Estimated by a model fitted to DFT

When Cl in an interstitial position next to a N vacancy defect in h-BN (P6₃/mmc, no. 194) is calculated with ML-predicted HSE06, the association energy for (Vac_N–Clᵢ)[2−] from Vac_N[1−] + Clᵢ[1−] (isolated defects minus complex) is 1.84 eV.
We ran ML-predicted HSE06 on H in an interstitial position next to Cl substituting for N in AlN and found that its association energy for (Cl_N–Hᵢ)[1−] from Cl_N[0] + Hᵢ[1−] (isolated defects minus complex) is 0.52 eV.
When Fe in an interstitial position next to Y substituting for Ga in GaAs is calculated with ML-predicted HSE06, the association energy for neutral defects (isolated defects minus complex) is 0.17 eV.
When C on P's site next to Si on P's site in zinc-blende GaP (F-43m) is calculated with ML-estimated HSE06, the association energy for (C_P–Si_P)[2−] from C_P[1−] + Si_P[1−] (isolated defects minus complex) is -0.25 eV.
When Lu substituting for Sn next to In substituting for Sn in cassiterite (SnO₂) is calculated with estimated HSE06, the association energy for p-type limit, EF = Ev (isolated defects minus complex) is 0.5 eV.
We ran ML-estimated HSE06 on H in an interstitial position next to F substituting for Te in ZnTe and found that its association energy for (F_Te–Hᵢ)[2+] from F_Te[1+] + Hᵢ[1+] (isolated defects minus complex) is 0.49 eV.
When Cu in an interstitial position next to Te substituting for O in α-Al₂O₃ is calculated with ML-estimated HSE06, the association energy for (Te_O–Cuᵢ)[2+] from Te_O[0] + Cuᵢ[2+] (isolated defects minus complex) is 0.75 eV.
We ran ML-estimated HSE06 on As on O's site next to Ti on In's site in bixbyite In2O3 (Ia-3) and found that its association energy for (As_O–Ti_In)[6+] from As_O[5+] + Ti_In[1+] (isolated defects minus complex) is -0.81 eV.
We ran ML-predicted HSE06 on Li substituting for Hf next to Al substituting for Hf in ordered Hf₀.₅Zr₀.₅O₂ (Pc, no. 7) (alloy in an ordered configuration) and found that its association energy for (Al_Hf–Li_Hf)[4−] from Al_Hf[1−] + Li_Hf[3−] (isolated defects minus complex) is -0.04 eV.
We ran estimated HSE06 on S substituting for O next to S substituting for O in argutite (GeO₂) and found that its association energy for (S_O–S_O)[2+] from S_O[0] + S_O[2+] (isolated defects minus complex) is 1.51 eV.
We ran ML-predicted HSE06 on Sb substituting for Si next to Ag substituting for Si in zinc blende Si₀.₅Ge₀.₅ (alloy in an ordered configuration) and found that its association energy for (Ag_Si–Sb_Si)[1−] from Ag_Si[2−] + Sb_Si[1+] (isolated defects minus complex) is 0.52 eV.
When Hf on W's site next to interstitial H in 2H-WS2 (P63/mmc) is calculated with ML-estimated HSE06, the association energy for (Hf_W–Hᵢ)[1−] from Hf_W[2−] + Hᵢ[1+] (isolated defects minus complex) is 1.5 eV.